At the ML-DFT (r2SCAN) level, orthorhombic LaCo8P5 (space group Pmmn) shows an orientation-averaged linear expansion coefficient α(300 K) of 10 ppm/°C.

At the ML-r2SCAN+rVV10 level, monoclinic Ba4Pd (space group P2/m) shows an enthalpy of formation of -0.3 eV atom⁻¹.

According to ML-hybrid DFT (HSE06), the Al_O defect in tetragonal lead(II) oxide (space group P4/nmm) (remark: further charges may be stable) has a (-/0) CTL above the VBM of 1.5 eV.

According to ML-RPBE, the (201) surface of CaRh2GeP (space group Cmme) has a RPBE-calculated hydrogen adsorption energy ΔE_H* of -0.2 eV.

According to ML-r2SCAN on a learned potential's paths, O migration by the vacancy mechanism in SnO2 (space group Pbcn) (path: the easiest) has a barrier height for migration of 1.2 eV.

According to ML-DFT (r2SCAN), SiO2/HfO2 (amorphous, oxide dipole layer with Ag/Ba = 75/25) (remark: a learned potential made the glass; this method failed a lab check; the HfO2 is largely crystalline) has a ΔV_th of -1.10 V.

According to ML-r2SCAN+rVV10, monoclinic Li2TbYTe4 (space group C2/m) (300 K) has a lattice contribution to thermal conductivity in the isotopically pure limit of 2.1 W/mK.

According to ML-hybrid DFT (HSE06), cubic V2Si2IrPt (space group F-43m) has a predicted electronic band gap of 0.3 eV.

According to ML-r2SCAN with HSE06 band edges, the V_Sb defect in cubic Gd3Cu3Sb4 (space group I-43d) (remark: further charges may be stable) has a (0/+) CTL above the VBM of 0.5 eV.

According to ML-hybrid DFT (HSE06), Sb2Ge6Se9 (space group Cmcm) has a predicted electronic band gap of 0.6 eV.

At the ML-r2SCAN with hybrid band edges level, amorphous Sc0.6Si0.4O1.03N0.44 on Ge (remark: a learned potential made the glass; this method failed a lab check) shows a conduction band offset (barrier for electrons) of 2.6 eV.

According to ML-r2SCAN+rVV10, amorphous Ge–Sb–Te (18 at.% Ge, 18 at.% Sb and 64 at.% Te) (remark: a learned potential made the glass) has a modulus of elasticity of 22 GPa.

At the ML-r2SCANh level, triclinic Ag32O15N16TeMo8 (space group P1) shows an enthalpy of formation of -0.3 eV atom⁻¹.

According to ML-r2SCAN+rVV10, the cubic ZrGaCo11Pt3(1 1 0) surface (space group Fm-3m) has a vacuum work function of 4.5 eV.

According to ML-r2SCAN with hybrid band edges, amorphous Ga2Zr2O7 on monolayer MoS2 (remark: a learned potential made the glass; this method failed a lab check) has a conduction band offset (barrier for electrons) of 1.5 eV.

At the ML-r2SCAN+rVV10 level, tetragonal BiIn3Te2 (space group I4/mmm) shows a bulk modulus of 49 GPa.

At the ML-r2SCAN+rVV10 level, the tetragonal Ca3IrH4O4(1 0 3) surface (space group I4/mmm) shows a surface formation energy of 0.9 J/m2.

According to ML-DFT (r2SCAN), triclinic Ba24FeZr5O36 (space group P1) has an average lattice thermal conductivity κ_L at room temperature without isotope scattering (Boltzmann transport equation, r2SCAN) of 1.2 W/mK.

According to ML-DFT (r2SCAN), rhombohedral SrNiAlSi2 (space group R-3m) has a shear modulus μ of 52 GPa.

At the ML-DFT (r2SCAN) level, rhombohedral Sc4Rh (space group R-3m) shows an unscreened plasma frequency of 2.4 eV.

At the ML-DFT (r2SCAN) level, the tetragonal Zr2Ag(1 0 1) surface (space group I4/mmm) shows a vacuum work function of 3.6 eV.

According to ML-DFT (r2SCAN), amorphous Nb–Fe–B (68 at.% Nb, 19 at.% Fe and 13 at.% B) (remark: a learned potential made the glass; the modulus is about 15% above a fully relaxed glass's) has a modulus of elasticity of 131 GPa.

At the ML-DFT (r2SCAN) level, triclinic Li2CaMgH6 (space group P-1) shows an enthalpy of formation of -0.4 eV atom⁻¹.

At the ML-r2SCAN+U level, tetragonal ordered YMg0.5Zn1.5V5O11 (space group P-4m2) (300 K) shows a lattice contribution to thermal conductivity in the isotopically pure limit of 9 W/mK.